Machine-learning estimates, not calculations

formula; space group; system; method; remark; result
Si; -; mobile interstitial Ti in charge state +2, diamond-cubic; ML-predicted r2SCAN; -; migration enthalpy 1.61 eV
HfSiO4; I41/amd; single Si vacancy directly beside substitutional Ge on the Hf site; ML-estimated HSE06; shallow levels aren't counted; E(-4/-6) − E_VBM 6.1 eV
β-Si3N4; -; Mg_Si-Sn_Si complex; ML-HSE06; -; binding energy when E_F lies at the conduction band's bottom -1.43 eV
monoclinic HfO2; -; Sc on Hf's site next to Si on Hf's site; ML-estimated HSE06; shallow levels aren't counted; ε(+2/+1) measured down from the conduction band edge 5.43 eV
MgO; -; Mg-site P with an adjacent Mg vacancy with charge +1, rock-salt; ML-HSE06; -; migration energy 3.28 eV
wurtzite GaN; -; complex of Ti replacing a Ga atom and a Be interstitial; surrogate HSE06; shallow levels aren't counted; (+2/+1) level measured from the valence band maximum 2.88 eV
InGaZnO4; P2/m; Mn interstitial in charge state 0, ordered crystalline; surrogate HSE06; -; activation energy for migration 0.4 eV
wurtzite ZnO; -; Cu interstitial beside a Hf atom occupying a Zn site; estimated HSE06; shallow levels aren't counted; distance of the +4/+3 level below the conduction band 2.36 eV
rutile SnO2; P42/mnm; Ga on Sn's site next to Ge on Sn's site; estimated HSE06; shallow levels aren't counted; 0/-1 ionization level above the VBM 0.93 eV
h-BN; P63/mmc; Na_i defect in the first coordination shell of the V_B defect; estimated HSE06; shallow levels aren't counted; -1/-2 thermodynamic level below the CBM 1.99 eV
cuprite Cu2O; -; Zn_Cu substitutional defect immediately neighbouring Ga occupying one Cu site; ML-estimated HSE06; -; binding energy (positive if they attract) (Ga_Cu(0) + Zn_Cu(+1) → Ga_Cu–Zn_Cu(+1)) 0.22 eV
Si2N2O; Cmc21; 1NN complex of one Be atom in an interstitial position with one Zn atom in place of a host Si atom; ML-estimated HSE06; shallow levels aren't counted; position of the 0/-2 level above the VBM 5.35 eV
bixbyite In2O3; -; diffusing Ta interstitials, q = +1; surrogate HSE06; -; activation energy for migration 1.84 eV
c-BAs; -; substitutional As on the B sublattice next to Cl on the As site; ML-predicted HSE06; -; charge-conserving binding energy for As_B(+1) + Cl_As(0) → As_B–Cl_As(+1) 1.51 eV
bixbyite Y2O3; -; first-neighbour pair formed by substitutional Hf on the Y site and C on the O sublattice; surrogate HSE06; shallow levels aren't counted; position of the +1/0 level above the VBM 3.02 eV
HfZrO4; Pc; 1NN complex of Mg substituting for Hf with the Co_i defect, an ordered alloy; ML-predicted HSE06; shallow levels aren't counted; position of the -1/-2 level above the VBM 4.59 eV
alpha-Al2O3; -; cobalt atom at an interstitial site beside magnesium in place of one aluminum atom; ML-HSE06; -; binding energy (Fermi level at the valence band's top) 0.74 eV
low quartz (SiO2); -; complex of one Li atom in place of a host Si atom and Y substituting for Si at nearest-neighbour separation; estimated HSE06; shallow levels aren't counted; E(-1/-2) − E_VBM 3.52 eV
β-Ga2O3; -; S on O's site next to interstitial K; ML-HSE06; -; binding energy of the complex formed via S_O(0) + K_i(+1) → S_O–K_i(+1) 0.02 eV
4H-SiC; -; As substituting for Si paired with a single Pd atom replacing C at nearest-neighbour distance; ML-HSE06; shallow levels aren't counted; transition level below conduction band (+2/+1) 2.51 eV
fluorite CeO2; -; interstitial Be atom adjacent to Ge on the Ce sublattice; ML-HSE06; -; binding energy (Fermi level at mid-gap) 0.87 eV
CaF2; Fm-3m; Au migration by the interstitial mechanism, fluorite-type, charge -1; estimated HSE06; -; migration energy 1.2 eV
rock salt ZrN; -; vacancy-mediated vanadium diffusion on the Zr sublattice; ML-predicted r2SCAN meta-GGA; -; migration barrier 3.77 eV
wurtzite AlN; P63mc; As_N substitutional defect and the Fe_Al substitutional defect on neighbouring sites; ML-estimated HSE06; -; binding energy (Fermi level at the valence band's top) 0.92 eV
hexagonal La2O3; -; Fe on the La site paired with a vacant La site; ML-HSE06; -; complex binding energy for total charge -3 0.25 eV
ZrO2; P42/nmc; Zn(Zr) diffusing via V(Zr) carrying total charge -6, tetragonal; ML-r2SCAN; -; migration barrier 2.55 eV
MoS2; -; Sb_int [-1], bulk 2H; ML-estimated r2SCAN; -; migration energy 0.88 eV
zinc-blende AlAs; -; Zr_int with charge +2; estimated r2SCAN; -; hopping barrier for long-range diffusion 1.85 eV
zinc-blende InP; -; nearest-neighbor pair of Ti at an In site and S replacing a P atom; ML-estimated HSE06; -; pair binding energy (S_P(+1) + Ti_In(+1) → S_P–Ti_In(+2)) -0.5 eV
litharge-type SnO; -; one W atom in place of a host Sn atom with Co at an interstitial site as its nearest neighbour; estimated HSE06; -; complex binding energy for total charge +1 0.34 eV
germanium; -; Mo_Ge + V_Ge complex carrying total charge -2; surrogate r2SCAN; -; energy barrier for diffusion (excluding formation) 1.56 eV
tetragonal SrTiO3; I4/mcm; Fe occupying one Sr site next to substitutional Si on the Sr site; ML-HSE06; -; fixed-charge binding energy (q = 0) 0.27 eV